# Machine-learning estimates (not simulated directly)

According to ML-r2SCAN, amorphous SiO2/HfO2 with an oxide layer of 75% Sn and 25% Ta (remark: a learned potential made the glass; this method failed a lab check; the HfO2 is largely crystalline) has a threshold shift of -0.092 V.
At the ML-r²SCAN+rVV10 level, glassy arsenic-sulfur (19 at.% As and 81 at.% S) (remark: a learned potential made the glass) shows a Young's modulus of 11.1 GPa.
According to ML-HSE06, As vacancy in YAsTe (space group Pnma) (remark: further charges may be stable) has a transition level above valence band (+1/0) of 0.14 eV.
According to ML-r²SCAN with HSE06 band edges, the P_Si defect in SiC (silicon carbide) (space group #186) (remark: further charges may be stable) has a transition level above valence band (+1/0) of 2.94 eV.
According to ML-r2SCAN, the (111) surface of cubic lead(II) fluoride has an adsorption energy of CO by r2SCAN of -0.03 eV.
At the ML-r²SCAN+rVV10 level, HfThTe4 (space group P-421c) shows a mean electron effective mass of 0.56 m_e.
At the ML-HSE06 level, Cs6Br7 (space group #10) shows a predicted band gap of 3.33 eV.
According to ML-r2SCAN, BiBaO2I (space group #63) has a static dielectric constant of 12.5.